Rough figures, taken from calculations and perturbed at random

* monoclinic ZrO2, F on O's site next to interstitial H: approximate HSE06 binding energy (Fermi level at the conduction band's bottom) 0.62 eV
* monoclinic HfO2 [P21/c], La_Hf-S_O complex: approximate HSE06 (remark: La_Hf–S_O(+5) may not be converged; the host may rearrange around La_Hf–S_O(+5); the host may rearrange around S_O(+6); S_O(+6) may not be converged; a level of La_Hf–S_O may be missing) stabilization energy of the pair in La_Hf(-1) + S_O(+6) → La_Hf–S_O(+5) 1.84 eV
* Si-I, B_Si substitution paired with a Zn atom occupying a Si site: approximate HSE06 binding energy (positive if they attract) (B_Si(-1) + Zn_Si(0) → B_Si–Zn_Si(-1)) 0.43 eV
* wurtzite GaN [P63mc], one Ca atom in place of a host Ga atom with substitutional Cd on the Ga site as its nearest neighbour: approximate HSE06 Fermi-level-dependent binding energy at the conduction band's bottom -0.63 eV
* theta-Al2O3, gallium on the aluminum site next to hafnium in place of one aluminum atom: approximate HSE06 binding energy (positive if they attract) (between neutral defects) 0.3 eV
* 2H-AlN, Ca on Al's site next to Ca on Al's site: approximate HSE06 binding energy of the pair in charge state 0 0.25 eV
* zinc-blende GaAs [F-43m], 1NN complex of an extra H atom between lattice sites with substitutional Si on the Ga site: approximate HSE06 E_B (neutral) 1.45 eV
* cubic BN, complex of a vacancy left by a missing N atom and a single Be atom replacing B at nearest-neighbour separation: approximate HSE06 (remark: v_N can rearrange into a lower defect) binding energy (positive if they attract) (between neutral defects) 6.13 eV
* zinc-blende SiC, nearest-neighbor pair of a vacant Si site and N at a C site: approximate HSE06 (remark: v_Si can rearrange into a lower defect) binding energy (positive if they attract) (N_C(+1) + v_Si(-1) + e⁻ → N_C–v_Si(-1)) 2.29 eV
* hexagonal La2O3, empty O lattice site immediately neighbouring Al on the La sublattice: approximate HSE06 binding energy (positive if they attract) (between neutral defects) 0.43 eV
* α-quartz SiO2 [P3221], substitutional Hf on the Si sublattice paired with a H atom at an interstitial site: approximate HSE06 defect-pair binding energy for Hf_Si(0) + H_i(-1) → Hf_Si–H_i(-1) 0.99 eV
* C-type Y2O3, 1NN complex of an extra H atom between lattice sites with Zr substituting for Y: approximate HSE06 binding energy of the pair in charge state 0 -0.06 eV